Surrogate-model predictions

Q: What does ML-predicted HSE06 give for one P atom in place of a host Si atom adjacent to Sb occupying one C site in 3C-SiC (remark: shallow levels aren't counted)?
A: The energy of the +2/+1 transition above the valence band top is 1.97 eV.

Task: estimate the ML-predicted HSE06 result for substitutional Al on the Ge site in the first coordination shell of an interstitial Be atom in diamond-cubic Ge [Fd-3m] (remark: shallow levels aren't counted).
Answer: ε(+1/-1) referenced to the valence band edge 0.66 eV

Task: estimate the ML-estimated HSE06 result for the nearest-neighbour configuration of one Li atom in an interstitial position and Be substituting for Hf in polar orthorhombic HfO2 (remark: shallow levels aren't counted).
Answer: position of the -1/-3 level above the VBM 5.99 eV

Task: estimate the ML-estimated HSE06 result for a nearest-neighbor pair of La at a Zr site and Be on the Zr site in monoclinic ZrO2 (remark: shallow levels aren't counted).
Answer: ε(+1/0) above the valence band maximum 0.69 eV

Q: What does ML-predicted HSE06 give for the Ca_Si-H_i complex in orthorhombic Si2N2O (remark: shallow levels aren't counted)?
A: The thermodynamic -1/-3 level above the valence band is 5.72 eV.

Task: estimate the ML-HSE06 result for a complex of substitutional Sb on the Al sublattice and Zr substituting for Al in α-Al2O3 (remark: shallow levels aren't counted).
Answer: transition level above valence band (-1/-2) 7.13 eV

Task: estimate the ML-estimated HSE06 result for O substituting for Sb adjacent to the Hf-on-Ga substitution in zinc-blende GaSb (remark: shallow levels aren't counted).
Answer: transition level above valence band (+2/0) 0.03 eV

Task: estimate the ML-HSE06 result for a complex of a F_i interstitial and a Ni atom at an interstitial site in zinc-blende SiGe (an ordered alloy) (remark: shallow levels aren't counted).
Answer: position of the +1/0 level above the VBM 0.37 eV

Q: What does estimated HSE06 give for Fe on Si's site next to Mg on Si's site in α-quartz SiO2 (remark: shallow levels aren't counted)?
A: The transition level for -1/-2 relative to the VBM is 3.51 eV.

Q: What does ML-estimated HSE06 give for a complex of P replacing an O atom and Ti in place of one Mg atom in rock-salt MgO (remark: shallow levels aren't counted)?
A: The transition level above valence band (+2/+1) is 1.34 eV.

Task: estimate the ML-HSE06 result for a complex of C on the Si site and Ca in place of one Si atom in β-Si3N4 (remark: shallow levels aren't counted).
Answer: position of the +1/0 level above the VBM 0.64 eV